Estimates for ideal, clean interfaces

| compound | functional | separation work [J m-2] |
|---|---|---|
| P4/mmm TaRu(101) on Cmcm BaPd(111) | ML-r2SCAN+rVV10 | 2.32 |